These calculated values have been blurred a little, so none is exact

At the approximate DFT (r2SCAN) level, Ar interstitial migration in zinc-blende GaAs [F-43m] (charge state 0) shows a migration barrier (in all three dimensions) of 0.9 eV.